# Predictions of a model fitted to DFT for possibly hypothetical materials

| crystal | symmetry | theory | sound velocity v_T (shear mode) [km s⁻¹] |
|---|---|---|---|
| Ga₂GeTe₄ | I-4, #82 | ML-DFT-r2SCAN | 1.5 |
| Pt5MgP | P-31m | ML-DFT-r2SCAN | 2.1 |
| La₈PtMg₂ | C2/m, #12 | ML-DFT-r2SCAN | 1.5 |
| Ho3Fe12CoW2 | Pbca | ML-DFT-r2SCAN | 2.7 |